{"compound": "pentatungsten trisilicide/gallium nitride (000-1) contact", "method": "ML-r²SCAN with HSE06 band edges", "remark": "this method failed a lab check", "electron barrier [eV]": 0.3}
{"compound": "NaCu6ScO8", "space_group": "Pm-3", "method": "ML-r²SCAN+U", "mean electron effective mass [m_e]": 1.9}
{"compound": "Bi5As9P6Se30", "space_group": "R3m", "method": "ML-HSE06 + spin-orbit coupling", "mean electron effective mass [m_e]": 0.6}
{"compound": "TiCuSiP", "space_group": "Cm", "method": "ML-OFR2", "predicted band gap [eV]": 0.0}
{"compound": "sodium(110)/hafnium silicate (101) (zircon structure)", "method": "ML-r²SCAN+rVV10 with HSE06 band edges", "electron barrier [eV]": 2.3}
{"compound": "YV2B6", "space_group": "P6/mmm", "system": "(11-22) surface", "method": "ML-DFT-PBEsol", "surface energy [J/m2]": 2.5}
{"compound": "amorphous As0.1Te0.58Se0.32", "method": "ML-r²SCAN+rVV10", "remark": "a learned potential made the glass", "formation energy [eV/atom]": 0.1}
{"compound": "amorphous Al56Ta34Si10 oxide", "method": "ML-DFT-HSE06", "remark": "a learned potential made the glass", "predicted gap with tail states [eV]": 5.0}
{"compound": "CaY2SnC", "space_group": "P4/mmm", "method": "ML-DFT-r2SCAN", "shear modulus [GPa]": 65}
{"compound": "Mg3AlAg5Pd2Pt9", "space_group": "P-42m", "method": "ML-DFT-r2SCAN", "bulk modulus [GPa]": 167}
{"compound": "Ge10H22O2Mo", "space_group": "P-1", "method": "ML-r²SCAN+rVV10", "bulk modulus [GPa]": 11}
{"compound": "stack with a mixed oxide of cesium (50%) and radium (50%) between amorphous SiO2 and amorphous HfO2", "method": "ML-DFT-r2SCAN", "remark": "a learned potential made the glass; this method failed a lab check; the HfO2 is largely crystalline", "threshold shift [V]": -1.80}
{"compound": "La2Ir3RhGe4", "space_group": "P-4m2", "method": "ML-DFT-r2SCAN", "formation energy [eV/atom]": -0.9}
{"compound": "Pt3Sn(111) on NaCl(110) (rock salt structure)", "method": "ML-r²SCAN+rVV10 with HSE06 band edges", "electron barrier [eV]": 3.4}
{"compound": "SrGa3V4O12", "space_group": "Im-3", "method": "ML-r²SCAN+U", "predicted band gap [eV]": 0.0}
{"compound": "Al27As25N2", "space_group": "P1", "method": "ML-DFT-r2SCAN", "mean electron effective mass [m_e]": 0.3}
{"compound": "SO", "space_group": "Cmcm", "system": "S vacancy diffusion, path: the easiest", "method": "ML-r²SCAN+rVV10 on a learned potential's paths", "migration barrier [eV]": 0.7}
{"compound": "In0.6875Al0.3125As0.6875Sb0.3125/cadmium telluride interface, (001) orientation, at the in-plane lattice constant of InAs", "method": "ML-HSE06 + spin-orbit coupling", "remark": "this method failed a lab check", "electron barrier from the first layer into the second [eV]": 0.5}
{"compound": "Tl(0001) on Ca-ended CaSnO3(010) (orthorhombic perovskite structure)", "method": "ML-r²SCAN+rVV10 with HSE06 band edges", "electron barrier [eV]": 0.7}
{"compound": "Lu3FeO6", "space_group": "R-3", "method": "ML-DFT-r2SCAN", "predicted band gap [eV]": 1.7}
{"compound": "Sc2Mg12N3", "space_group": "P-3m1", "method": "ML-DFT-PBEsol", "phonon-limited resistivity at 300 K [μΩ cm]": 11}
{"compound": "palladium on top of amorphous hafnium silicate, with 7 O/nm² at the interface", "method": "ML-DFT-r2SCAN", "remark": "a learned potential made the glass", "unrelaxed work of separation [J/m²]": 1.1}
{"compound": "Fm-3m SrSe(100) on Pm-3m CsCl(110), fit 2", "method": "ML-r²SCAN+rVV10 with HSE06 band edges", "valence offset (film less substrate) [eV]": 2.5}
{"compound": "amorphous Si0.81Y0.13Sr0.06O1.88", "method": "ML-r²SCAN+rVV10", "remark": "a learned potential made the glass", "density [g/cm³]": 2.8}
{"compound": "Cd7MnAl8Te16", "space_group": "Cm", "method": "ML-HSEsol", "predicted band gap [eV]": 2.0}
{"compound": "β-AlGaO3/β-Al1.5In0.25Ga0.25O3 interface, (−201) orientation, at the in-plane lattice constant of β-Al1.25In0.5Ga0.25O3", "method": "an ML model of a dielectric-dependent hybrid + spin-orbit coupling", "remark": "this method failed a lab check", "hole barrier from the first layer into the second [eV]": 0.0}
{"compound": "HfWC2", "space_group": "R-3m", "system": "(10-14) surface", "method": "ML-RPBE", "adsorption energy of H by RPBE [eV]": 0.0}
{"compound": "CaZn11W12O48", "space_group": "C2", "method": "ML-r²SCANh", "predicted band gap [eV]": 4.2}
{"compound": "Sc2Ni3Si", "space_group": "P63/mmc", "method": "ML-DFT-r2SCAN", "phonon-limited resistivity at 300 K [μΩ cm]": 25}
{"compound": "amorphous Ge0.21As0.11Se0.29S0.39", "method": "ML-r²SCAN+D3", "remark": "a learned potential made the glass", "predicted gap without tail states [eV]": 2.1}
{"compound": "barium stannate (100) covered by magnesium tungstate (11-1), coincidence cell 2", "method": "ML-r²SCAN+rVV10 with HSE06 band edges", "valence offset (film less substrate) [eV]": -1.0}
{"compound": "In0.375Al0.125Ga0.5As0.375Sb0.625/GaAsSb (87.5% Sb) interface, (001) orientation, at the in-plane lattice constant of InP", "method": "ML-HSE06 + spin-orbit coupling", "remark": "this method failed a lab check", "electron barrier from the first layer into the second [eV]": 0.3}